Surrogate-model predictions

P6/mmm TaB2(0001) on R-3m RbErO2(0001) by ML-predicted r²SCAN+rVV10 (remark: this method failed a lab check: work of separation) → work of separation per unit area 0.53 J m⁻²
I41/amd Sn(101) on P63/mmc C(0001) by ML-predicted r²SCAN+rVV10 → work of separation per unit area 0.33 J m⁻²
I4/mcm Ba3SiO5(110) on Im-3 CoSb3(110) by ML-predicted r²SCAN+rVV10 → work of separation per unit area 1.24 J m⁻²
P-3m1 TiS2(0001) on Pnma BaH2(001) by ML-predicted r²SCAN+rVV10 → work of separation per unit area 0.59 J m⁻²
TbAs(100)/AgGaSe₂(110) interface by ML-predicted r²SCAN+rVV10 (remark: this method failed a lab check: work of separation) → work of separation per unit area 0.66 J m⁻²
MgBr₂(0001)/CaCl₂(110) interface by ML-predicted r²SCAN+rVV10 → work of separation per unit area 0.14 J m⁻²
YPt₃(100)/Pt₂Si(101) interface by ML-predicted r²SCAN+rVV10 → work of separation per unit area 3.17 J m⁻²
Au(111)/Mo₂N(100) interface by ML-predicted r²SCAN+rVV10 → work of separation per unit area 2.72 J m⁻²
HoMg(110)/Co₂Al₉(001) interface by ML-predicted r²SCAN+rVV10 → work of separation per unit area 2.64 J m⁻²
I4/mmm TiGa3(001) on P4/mmm Ba2Nb5O9(001) by ML-predicted r²SCAN+rVV10 → work of separation per unit area 1.64 J m⁻²
Lu₂WO₆(101)/SrO(100) interface by ML-predicted r²SCAN+rVV10 → work of separation per unit area 1.51 J m⁻²
VTc(110)/LaYO₃(100) interface by ML-predicted r²SCAN+rVV10 (remark: this method failed a lab check: work of separation) → work of separation per unit area 2.03 J m⁻²
TaTe₄(110)/KBr(100) interface by ML-predicted r²SCAN+rVV10 (remark: this method failed a lab check: work of separation) → work of separation per unit area 0.17 J m⁻²
hexagonal Co(101̄1)/V₂AlC(0001) interface by ML-predicted r²SCAN+rVV10 → work of separation per unit area 5.23 J m⁻²
Fm-3m ScB12(100) on R-3c Ga2O3(01-12) by ML-predicted r²SCAN+rVV10 (remark: this method failed a lab check: work of separation) → work of separation per unit area 3.02 J m⁻²
HfW₂(100)/CaSb₂O₆(101̄2) interface by ML-predicted r²SCAN+rVV10 (remark: this method failed a lab check: work of separation) → work of separation per unit area 4.16 J m⁻²